A fitted model's guesses for known or invented materials:

ZnNiNb2O7 (space group C2, monoclinic) / ML-r2SCAN+U and HSE06 / maximum piezoelectric strain constant in shear 18 pC/N
Zr3AlC4 (space group Pmmm, orthorhombic) / ML-r2SCAN / ρλ product along the best axis 14 ×10⁻¹⁶ Ω m²